Machine-learning estimates:

With ML-r2SCAN meta-GGA, we obtain for a Lu3Si5/3C-SiC(110) stack an interface energy of 1.78 J/m².